ML estimates for real and hypothetical materials.

| Crystal | Symmetry | Functional | Result |
|---|---|---|---|
| BaLi2SiTe2Se2 | C2 | ML-r2SCAN+rVV10 and r2SCAN | total infrared intensity 2071 km/mol |
| Pt9AuAl2 | P4/mmm | ML-r2SCAN | reflectance (dip in reflectance) 59.9 % |
| Sb2Te3(0001) deposited on AgAlO2(11-20) | - | ML-r2SCAN+rVV10 | shortest distance across 2.92 Å |
| BaSnRu2Si2 | R-3m | ML-r2SCAN | lowest plasmon 14.1 eV |